Learned estimates of DFT results for possibly hypothetical materials (not first-principles results).

With ML-r2SCAN+rVV10, we obtain for the (011) In<sub>2</sub>BaSe<sub>2</sub>S<sub>2</sub> surface (Cccm, #66) an ionization energy of 6.27 eV.

With ML-r2SCAN+rVV10 on a learned potential's paths, we obtain for Te migration by the vacancy mechanism in Bi8Te9 (R-3m) (path: the easiest) a migration barrier of 1.36 eV.

Calculations on Zn<sub>2</sub>Pt<sub>4</sub>TiMg (P4/mmm, #123) with ML-r²SCAN yield a plasma frequency of 5.02 eV.

Calculations on the Ag<sub>2</sub>TeO<sub>3</sub> homobilayer with ML-r2SCAN+rVV10 (remark: this method failed a lab check) yield a work of separation of 0.512 J/m².

Calculations on Bi<sub>2</sub>Te<sub>2</sub>S (R-3m, #166) (temperature: 300) with ML-r2SCAN+rVV10 yield a mean lattice thermal conductivity with one isotope of each element at 300 K by the Boltzmann equation in r2SCAN of 2.03 W/(m K).

Calculations on In<sub>2</sub>TeS<sub>2</sub> (R-3m, #166) with ML-HSE yield a predicted band gap of 0.35 eV.

With ML-r2SCAN+rVV10, we obtain for the (001) PtNb<sub>2</sub>Zr<sub>2</sub> surface (I4/mmm, #139) a work function of 4.36 eV.

Calculations on ErSb<sub>3</sub>Se<sub>7</sub> (P4/mbm, #127) with ML-r²SCAN yield a shear modulus of 17.6 GPa.

With ML-r2SCAN+rVV10, we obtain for B18H15ClO4 (P21) an electron effective mass of 6.6 electron masses.

Calculations on ScCu/SiGe(100) with ML-r²SCAN yield an interface energy of -0.84 J/m².

With ML-r2SCAN+U, we obtain for Sn<sub>2</sub>NiLiO<sub>6</sub> (P2<sub>1</sub>/c, #14) a bulk modulus of 136 GPa.

With ML-r²SCAN, we obtain for Rh<sub>16</sub>Ga<sub>7</sub>ZnY<sub>8</sub> (P-3m1, #164) a phonon-limited resistivity at 300 K of 23.4 μΩ cm.

Calculations on the (001) surface of NaAlH3BP2O10 (C2/c) (from the bulk band edges) with ML-r²SCAN yield an ionization energy of 7.97 eV.

With ML-r2SCAN+rVV10, we obtain for the (211) copper surface (P4<sub>1</sub>32, #213) a surface energy of 2.03 J/m².

With ML-r2SCAN+rVV10, we obtain for the (01-12) surface of PrInO3 (R3c) a surface energy of 1.38 J/m².

Calculations on amorphous Co76B19Sc5 with ML-r²SCAN (remark: a learned potential made the glass) yield a density of 7.91 g/cm³.

With ML-r2SCAN+rVV10, we obtain for amorphous Fe60Zr40 oxynitride with 47% N (remark: a learned potential made the glass) a formation energy of -1.83 eV/atom.

Calculations on IrPt on amorphous HfO2 with 4.5 O/nm² between them with ML-r²SCAN (remark: a learned potential made the glass) yield a unrelaxed work of separation of 2.07 J/m².

Calculations on the (211) strontium zirconate surface (P4/mbm, #127) with ML-r2SCAN+rVV10 yield a surface energy of 1.55 J/m².

With ML-r²SCAN, we obtain for the (01-12) TaSr<sub>3</sub>NaO<sub>6</sub> surface (R-3c, #167) a surface energy of 1.13 J/m².

With ML-HSE, we obtain for Ga<sub>4</sub>ZnMgSe<sub>5</sub>S<sub>3</sub> (C2/c, #15) a predicted band gap of 2.31 eV.

Calculations on a neutral zinc monovacancy (V<sub>Zn</sub>) in Zn<sub>4</sub>PdSr (Cmcm, #63) (Zn-rich limit) with ML-r²SCAN yield a formation energy of 0.70 eV.

Calculations on BaHfSi3O9 (P-6c2) with ML-r²SCAN yield a mean lattice thermal conductivity with one isotope of each element at 300 K by the Boltzmann equation in r2SCAN of 2.87 W/(m K).

Calculations on a-P–Te–Se (7 at.% P, 51 at.% Te and 42 at.% Se) with ML-r2SCAN+rVV10 (remark: a learned potential made the glass) yield a Young's modulus of 16.8 GPa.